At the ML-DFT (r2SCAN) level, Hf3Cu4Ni2Pd2 [Immm] shows an estimated band gap of 0.00 eV.

According to ML-r2SCAN+rVV10, Pd2ThO4 [I41/a] has an estimated band gap of 0.80 eV.

According to ML-DFT (r2SCAN), PtGaTaO6 [P312] has an estimated band gap of 1.87 eV.

At the ML-DFT (r2SCAN) level, Mo5TcZn4 [P4/mmm] shows an estimated band gap of 0.00 eV.

According to ML-r2SCAN+rVV10, Li6PbMgGa4F24 [P312] has an estimated band gap of 4.08 eV.

According to ML-TASK, Ba8Lu4Sb2Cl4O15 [P3m1] has an estimated band gap of 3.66 eV.

According to ML-DFT (r2SCAN), MgZn2Te3 [Cc] has an estimated band gap of 2.18 eV.

According to ML-r2SCAN+D4, Ca3ZnSc3S8 [R-3m] has an estimated band gap of 0.00 eV.

At the ML-revTPSS level, WN [P-62m] shows an estimated band gap of 0.00 eV.

At the ML-r2SCAN+rVV10 level, Ge3As2Rh2Se6 [R-3m] shows an estimated band gap of 0.04 eV.

According to ML-DFT (r2SCAN), Ba2Nb2Ni2PdPt2 [P6_3/mmc] has an estimated band gap of 0.00 eV.

According to ML-DFT (r2SCAN), Zr6AuIn [P4/mmm] has an estimated band gap of 0.00 eV.

At the ML-DFT (r2SCAN) level, LaSc3Mn6Ga16Fe2 [I4/mmm] shows an estimated band gap of 0.00 eV.

According to ML-r2SCAN+rVV10, Rb2ReCl6 [P-3m1] has an estimated band gap of 1.89 eV.

According to ML-DFT (r2SCAN), BaAl4SbPO12 [I4/m] has an estimated band gap of 4.53 eV.

According to ML-r2SCAN+rVV10, Al2HfS5 [C2/m] has an estimated band gap of 1.49 eV.